InN (11-20) on a BaNb2O6 (021) substrate by ML-r2SCAN+rVV10 with HSE06 band edges -> VBO (InN relative to BaNb2O6) 2.10 eV